Surrogate-model predictions

P4/mbm Mo3B2(100) on Fm-3m LiF(100) by ML-estimated r²SCAN+rVV10 (remark: this method failed a lab check: work of separation) => interfacial work of separation 0.9 J/m2
Pm-3m Ti3AlN(110) on Fm-3m ThGe(100) by ML-estimated r²SCAN+rVV10 => interfacial work of separation 3 J/m2
monoclinic TaSb₂(201̄) on top of hexagonal CdSe(112̄0) by ML-estimated r²SCAN+rVV10 (remark: this method failed a lab check: work of separation) => interfacial work of separation 0.45 J/m2
orthorhombic Y₃Ge₄(001) on top of monoclinic Ga₂Se₃(010) by ML-estimated r²SCAN+rVV10 (remark: this method failed a lab check: work of separation) => interfacial work of separation 1.63 J/m2
P63/mmc Ti2InN(0001) on Fm-3m MgO(100) by ML-estimated r²SCAN+rVV10 (remark: this method failed a lab check: work of separation) => interfacial work of separation 0.97 J/m2
cubic YSb(100) on top of rhombohedral RbNdS₂(101̄4) by ML-estimated r²SCAN+rVV10 (remark: this method failed a lab check: work of separation) => interfacial work of separation 0.89 J/m2
orthorhombic Ca₂SnO₄(010) on top of cubic GaN(111)B by ML-estimated r²SCAN+rVV10 => interfacial work of separation 2.43 J/m2
RuAl(110) on Ta-ended TaB2(0001) (aluminium diboride structure) by ML-estimated r²SCAN+rVV10 (remark: this method has passed no lab check, and failed one on pairs that react) => interfacial work of separation 5.27 J/m2
B2 HoHg(100) on top of cubic CdF₂(110) by ML-estimated r²SCAN+rVV10 (remark: this method failed a lab check: work of separation) => interfacial work of separation 3.6 J/m2
hexagonal ScB₂(101̄1) on top of Mn5Si3-type Ti₅Si₃(101̄0) by ML-estimated r²SCAN+rVV10 => interfacial work of separation 3.66 J/m2
Nowotny–Juza LiZnP(110) on top of tetragonal PbTiO₃(210) by ML-estimated r²SCAN+rVV10 => interfacial work of separation 1.13 J/m2
rhombohedral ZnGeO₃(0001) on top of corundum-type Mg₄Nb₂O₉(0001) by ML-estimated r²SCAN+rVV10 => interfacial work of separation 2.01 J/m2
monoclinic SrGeO₃(111̄) on top of cubic PrN(100) by ML-estimated r²SCAN+rVV10 => interfacial work of separation 0.66 J/m2
rhombohedral SrCN₂(011̄2) on top of cubic AlAs(100) by ML-estimated r²SCAN+rVV10 => interfacial work of separation 1.08 J/m2
face-centered cubic Pb(100) on top of rhombohedral Ba₂NF(011̄2) by ML-estimated r²SCAN+rVV10 (remark: this method failed a lab check: work of separation) => interfacial work of separation 0.57 J/m2
monoclinic BiS₂(101̄) on top of tetragonal AgLaOS(102) by ML-estimated r²SCAN+rVV10 => interfacial work of separation 1.08 J/m2
Fm-3m Pd(111) on Pm-3n Nb3Sn(110) by ML-estimated r²SCAN+rVV10 => interfacial work of separation 5.41 J/m2
cubic SrHg(100) on top of MgCu2-type NdPt₂(110) by ML-estimated r²SCAN+rVV10 => interfacial work of separation 2.38 J/m2
trigonal SiTe₂(0001) on top of hexagonal Cr₂AlC(101̄0) by ML-estimated r²SCAN+rVV10 => interfacial work of separation 1.14 J/m2
cubic HfRu(100) on top of rhombohedral SmSI(0001) by ML-estimated r²SCAN+rVV10 (remark: this method failed a lab check: work of separation) => interfacial work of separation 1.04 J/m2
C2/m Ni3Sn4(20-1) on Pm-3m NiAl(110) by ML-estimated r²SCAN+rVV10 => interfacial work of separation 2.61 J/m2
D0a Cu₃Al(021) on top of tetragonal TiAl(110) by ML-estimated r²SCAN+rVV10 => interfacial work of separation 3.24 J/m2
cubic ZrRu(111) on top of ε-Ni₃N(0001) by ML-estimated r²SCAN+rVV10 => interfacial work of separation 4.46 J/m2
hexagonal Be(101̄1) on top of body-centered cubic Ta(100) by ML-estimated r²SCAN+rVV10 => interfacial work of separation 3.95 J/m2
Pm-3n Mo3Si(110) on Pm-3m LaSn3(110) by ML-estimated r²SCAN+rVV10 => interfacial work of separation 3.53 J/m2
full-Heusler Co₂FeSi(111) on top of cementite-type Cr₃C(010) by ML-estimated r²SCAN+rVV10 => interfacial work of separation 6.04 J/m2
rhombohedral NiS(022̄1) on top of MgCu2-type ScNi₂(111) by ML-estimated r²SCAN+rVV10 => interfacial work of separation 3.59 J/m2
Pd(111) on a X2 oxyorthosilicate-type Y₂SiO₅(1̄11) substrate by ML-estimated r²SCAN+rVV10 (remark: this method failed a lab check: a work of adhesion's change between two substrates) => interfacial work of separation 1.2 J/m2
cubic ThN(100) on top of tetragonal PbClF(001) by ML-estimated r²SCAN+rVV10 (remark: this method failed a lab check: work of separation) => interfacial work of separation 0.95 J/m2
Cu(111) on a scheelite-type CaMoO₄(001) substrate by ML-estimated r²SCAN+rVV10 (remark: this method failed a lab check: a work of adhesion's change between two substrates) => interfacial work of separation 0.6 J/m2
tetragonal LaOF(100) on top of monoclinic Ga₂O₃(100) by ML-estimated r²SCAN+rVV10 => interfacial work of separation 1.08 J/m2
δ-TaNi₃(100) on top of 3C-Ag(110) by ML-estimated r²SCAN+rVV10 => interfacial work of separation 2.81 J/m2